According to ML-r²SCAN, In$_3$Sn$_3$Pt$_3$Au (No. 156) has a predicted band gap of 0.00 eV.
According to ML-r²SCAN, YNi$_4$Ge (No. 65) has a predicted band gap of 0.00 eV.
At the ML-r²SCAN level, BaCa$_6$ (No. 12) shows a predicted band gap of 0.00 eV.
According to ML-r2SCAN+rVV10, Ni5SiO2 (I41/amd) has a predicted band gap of 0.00 eV.